crystal & symmetry & method & remark & result \\
\hline
FrH$_2$PO$_3$(010) slab & P2$_1$/c & ML-r²SCAN & - & γ$_{surf}$ 0.18 J/m^2 \\
non-crystalline Si$_{0.57}$Al$_{0.38}$B$_{0.05}$O$_{1.007}$N$_{0.519}$ & - & ML-r²SCAN+rVV10 & a learned potential made the glass & elastic modulus 145 GPa \\